Properties predicted by machine learning for real and hypothetical materials (not first-principles results).

[ML-r2SCAN meta-GGA] Ca2SGe2 (space group #127): F_vib(200 K) = 7.5 meV atom⁻¹
[ML-r2SCAN meta-GGA] Li8TeO6 (space group #185): F_vib(200 K) = 66.1 meV atom⁻¹
[ML-r2SCAN meta-GGA] ErCoIn5 (space group #123): F_vib(200 K) = -12.6 meV atom⁻¹
[ML-r2SCAN+rVV10] Cu2CdGeTe3S (space group #8): F_vib(200 K) = -6.2 meV atom⁻¹